Machine-learning estimates, not calculations

Fm-3m Ir<sub>2</sub>P(111)/Pm-3m FeCo(110) interface by surrogate r2SCAN+rVV10 → work of separation 3.7 J m⁻²
P6/mmm TiB2(10-12) on Pa-3 RuSe2(100) by surrogate r2SCAN+rVV10 (remark: this method failed a lab check: work of separation) → work of separation 2.8 J m⁻²
P4/nmm AgLaOS(102) on Pm-3m KMgF3(100) by surrogate r2SCAN+rVV10 → work of separation 0.95 J m⁻²
P6<sub>3</sub>/mmc Hf(0001)/P4/nmm NaMgAs(101) interface by surrogate r2SCAN+rVV10 (remark: this method failed a lab check: work of separation) → work of separation 1.29 J m⁻²
R-3m CdCN<sub>2</sub>(01-12)/I4<sub>1</sub>/a CaMoO<sub>4</sub>(001) interface by surrogate r2SCAN+rVV10 → work of separation 0.57 J m⁻²
Re(0001) on NiSi<sub>2</sub>(110) by surrogate r2SCAN+rVV10 (remark: this method has passed no lab check, and failed one on pairs that react) → work of separation 4.15 J m⁻²
P4/mmm CoPt(100)/P-43m Cu<sub>3</sub>VS<sub>4</sub>(110) interface by surrogate r2SCAN+rVV10 (remark: this method failed a lab check: work of separation) → work of separation 2.15 J m⁻²
P6<sub>3</sub>/mmc MoS<sub>2</sub>(0001)/6H SiC(0001)A interface by surrogate r2SCAN+rVV10 → work of separation 1.16 J m⁻²
AgMg(110) on V-ended V2AlC(0001) (211 MAX structure) by surrogate r2SCAN+rVV10 (remark: this method has passed no lab check, and failed one on pairs that react) → work of separation 3.31 J m⁻²
P6<sub>3</sub>/mmc Ti<sub>3</sub>Al(0001)/P-3m1 MgBe<sub>2</sub>N<sub>2</sub>(0001) interface by surrogate r2SCAN+rVV10 (remark: this method failed a lab check: work of separation) → work of separation 2.4 J m⁻²
Rh(001) on MoB(110) by surrogate r2SCAN+rVV10 (remark: this method has passed no lab check, and failed one on pairs that react) → work of separation 4.73 J m⁻²
Cmc2<sub>1</sub> Si<sub>2</sub>N<sub>2</sub>O(100)/P6<sub>3</sub>/mmc MoS<sub>2</sub>(0001) interface by surrogate r2SCAN+rVV10 → work of separation 0.31 J m⁻²